Machine-learning estimates, not calculations

Crystal	Space group	Case	Method	Result
sinoite (Si<sub>2</sub>N<sub>2</sub>O)	-	Se<sub>N</sub>-Si<sub>O</sub> complex	surrogate HSE06	binding energy of the complex for Se<sub>N</sub> (q = +1) + Si<sub>O</sub> (q = -2) -> (Se<sub>N</sub>–Si<sub>O</sub>) (q = -1) (positive means attraction) 2.05 eV
monoclinic HfO<sub>2</sub>	#14	Br<sub>O</sub>-Cu<sub>i</sub> complex	ML-predicted HSE06	binding energy of the complex for Br<sub>O</sub> (q = -1) + Cu<sub>i</sub> (q = -1) -> (Br<sub>O</sub>–Cu<sub>i</sub>) (q = -2) (positive means attraction) 0.68 eV
C	Fd-3m	Mg on C's site next to interstitial Mn	surrogate HSE06	binding energy of the complex for neutral pair from neutral constituents (positive means attraction) 6.69 eV
AlN	-	Mn<sub>Al</sub>-Si<sub>Al</sub> complex	ML-HSE06	binding energy of the complex for Mn<sub>Al</sub> (q = 0) + Si<sub>Al</sub> (q = +1) -> (Mn<sub>Al</sub>–Si<sub>Al</sub>) (q = +1) (positive means attraction) 0.13 eV
wurtzite BeO	#186	Cd<sub>Be</sub>-Mo<sub>Be</sub> complex	ML-predicted HSE06	binding energy of the complex for Cd<sub>Be</sub> (q = 0) + Mo<sub>Be</sub> (q = -2) -> (Cd<sub>Be</sub>–Mo<sub>Be</sub>) (q = -2) (positive means attraction) 0.86 eV
monoclinic ZrO<sub>2</sub>	-	In<sub>Zr</sub>-N<sub>i</sub> complex	ML-predicted HSE06	binding energy of the complex for neutral pair from neutral constituents (positive means attraction) 2.46 eV
Si	-	F<sub>Si</sub>-S<sub>Si</sub> complex	ML-HSE06	binding energy of the complex for F<sub>Si</sub> (q = 0) + S<sub>Si</sub> (q = +1) -> (F<sub>Si</sub>–S<sub>Si</sub>) (q = +1) (positive means attraction) 2.96 eV
alpha-quartz SiO2	P3221	Ga on O's site next to P on Si's site	ML-HSE06	binding energy of the complex for p-type limit, E<sub>F</sub> = E<sub>v</sub> (positive means attraction) -1.28 eV
molybdenite (MoS<sub>2</sub>)	#194	K<sub>Mo</sub>-P<sub>Mo</sub> complex	estimated HSE06	binding energy of the complex for neutral pair from neutral constituents (positive means attraction) 1.54 eV
GaP	-	C<sub>P</sub>-Cd<sub>Ga</sub> complex	estimated HSE06	binding energy of the complex for C<sub>P</sub> (q = -1) + Cd<sub>Ga</sub> (q = -1) + 2 h⁺ -> (C<sub>P</sub>–Cd<sub>Ga</sub>) (q = 0) (positive means attraction) 0.02 eV
CuAu-I ordered InGaAs2	P-4m2	Al on In's site next to Lu on Ga's site, an ordered alloy	ML-HSE06	binding energy of the complex for Al<sub>In</sub> (q = 0) + Lu<sub>Ga</sub> (q = 0) -> (Al<sub>In</sub>–Lu<sub>Ga</sub>) (q = 0) (positive means attraction) 0.05 eV
HfZrO4	Pc	Ti on Zr's site next to interstitial Cu, an ordered alloy	ML-predicted HSE06	binding energy of the complex for neutral pair from neutral constituents (positive means attraction) 1.87 eV